NdSbTe2 in P21/m, (012) surface
functional: ML-r²SCAN+rVV10
specific surface energy: 0.53 J m-2